Surrogate-model predictions

TiSe (10-10) (P6₃/mmc)/HfIr₃ (100) (Pm-3m) / surrogate r2SCAN+rVV10 / interfacial work of separation 3.7 J/m²
FePt (100) (P4/mmm)/BaZnF₄ (010) (Cmc2₁) / surrogate r2SCAN+rVV10 (remark: this method failed a lab check: work of separation) / interfacial work of separation 0.6 J/m²
CoAl(110) on LaPO4(010) (monazite structure) / surrogate r2SCAN+rVV10 (remark: this method failed a lab check: a work of adhesion's change between two substrates) / interfacial work of separation 0.6 J/m²
Sr (10-10) (P6₃/mmc)/Cd (10-10) (P6₃/mmc) / surrogate r2SCAN+rVV10 / interfacial work of separation 1.5 J/m²
Co₂FeAl (100) (Fm-3m)/Ti₈C₅ (01-12) (R-3m) / surrogate r2SCAN+rVV10 / interfacial work of separation 4 J/m²
Pm-3m SrTl(100) on R-3m TlErS2(0001) / surrogate r2SCAN+rVV10 (remark: this method failed a lab check: work of separation) / interfacial work of separation 1 J/m²
MnBi (10-10) (P6₃/mmc)/ThSe (100) (Fm-3m) / surrogate r2SCAN+rVV10 / interfacial work of separation 1.1 J/m²
P6/mmm YGa2(10-11) on P63/mmc Ti(10-11) / surrogate r2SCAN+rVV10 / interfacial work of separation 3.1 J/m²
Zr₅Te₆ (10-10) (P-3m1)/ThO₂ (111) (Fm-3m) / surrogate r2SCAN+rVV10 (remark: this method failed a lab check: work of separation) / interfacial work of separation 0.8 J/m²
Pd (110) (Fm-3m)/TiSi (001) (Pnma) / surrogate r2SCAN+rVV10 / interfacial work of separation 4 J/m²
ZrGe (001) (Pnma)/Mo₂C (101) (Pbcn) / surrogate r2SCAN+rVV10 / interfacial work of separation 3.7 J/m²
F-43m NdPdBi(110) on I4/mcm SrS2(112) / surrogate r2SCAN+rVV10 / interfacial work of separation 1.3 J/m²
Rh (001)–Ta₃N₅ (011) interface / surrogate r2SCAN+rVV10 (remark: this method failed its lab check) / interfacial work of separation 2.6 J/m²
Mo₂C (010) (Pbcn)/AgTaF₆ (001) (P4₂/mcm) / surrogate r2SCAN+rVV10 (remark: this method failed a lab check: work of separation) / interfacial work of separation 1.6 J/m²
Cu₃Ge (100) (Pmmn)/KCuO₂ (010) (Cmcm) / surrogate r2SCAN+rVV10 (remark: this method failed a lab check: work of separation) / interfacial work of separation 0.3 J/m²
Fe₃Si (110) (Fm-3m)/PbTiO₃ (100) (P4mm) / surrogate r2SCAN+rVV10 (remark: this method failed a lab check: work of separation) / interfacial work of separation 1.6 J/m²
ZrRu (111) (Pm-3m)/Co₂MnAl (100) (Fm-3m) / surrogate r2SCAN+rVV10 / interfacial work of separation 4.4 J/m²
Pnma Nb2C(100) on P6/mmm YCo5(10-10) / surrogate r2SCAN+rVV10 / interfacial work of separation 4.7 J/m²
Tl (0001) (P6₃/mmc)/MoC (10-10) (P-6m2) / surrogate r2SCAN+rVV10 / interfacial work of separation 1.6 J/m²
Ti₃AlN (100) (Pm-3m)/TaGe₂ (0001) (P6₂22) / surrogate r2SCAN+rVV10 / interfacial work of separation 3.4 J/m²
Ti₃AlC₂ (0001) (P6₃/mmc)/Cu₂CdGeTe₄ (103) (I-42m) / surrogate r2SCAN+rVV10 (remark: this method failed a lab check: work of separation) / interfacial work of separation 3.1 J/m²
SrTl (110) (Pm-3m)/Mn₅Ge₃ (10-10) (P6₃/mcm) / surrogate r2SCAN+rVV10 / interfacial work of separation 1.7 J/m²
Ir(001) on Sn-ended Zr2SnC(0001) (211 MAX structure) / surrogate r2SCAN+rVV10 (remark: this method has passed no lab check, and failed one on pairs that react) / interfacial work of separation 4.3 J/m²
V₃S (110) (I-42m)/Ti₃AlN (100) (Pm-3m) / surrogate r2SCAN+rVV10 / interfacial work of separation 3 J/m²
TmTl (110) (Pm-3m)/PdCoO₂ (01-12) (R-3m) / surrogate r2SCAN+rVV10 / interfacial work of separation 3 J/m²
Pnma ZrGe(001) on Pnma SrY2O4(100) / surrogate r2SCAN+rVV10 (remark: this method failed a lab check: work of separation) / interfacial work of separation 1.1 J/m²
InSe (0001) (P6₃/mmc)/Ge (110) (Fd-3m) / surrogate r2SCAN+rVV10 / interfacial work of separation 0.2 J/m²
Pd (111)–BaO-ended BaTiO₃ (001) interface / surrogate r2SCAN+rVV10 (remark: this method failed a lab check: a work of adhesion's change between two substrates) / interfacial work of separation 0.9 J/m²
P63/mmc ScAl3C3(0001) on Fd-3m Si(111) / surrogate r2SCAN+rVV10 / interfacial work of separation 1.9 J/m²
Co₂MnSn (110) (Fm-3m)/Cu (111) (Fm-3m) / surrogate r2SCAN+rVV10 / interfacial work of separation 3.2 J/m²
CuTe (001) (Pmmn)/Ir₂P (110) (Fm-3m) / surrogate r2SCAN+rVV10 / interfacial work of separation 1.3 J/m²
P63/mmc Ti(0001) on P63/mmc MoS2(0001) / surrogate r2SCAN+rVV10 (remark: this method failed a lab check: work of separation) / interfacial work of separation 2.1 J/m²